ScTa2S6 [#148] by ML-DFT-r2SCAN => formation energy per atom -1.4 eV atom⁻¹
bilayer CrAgP2S6 by ML-r2SCAN+rVV10 (remark: this method failed a lab check) => ideal work of separation 0.25 J/m2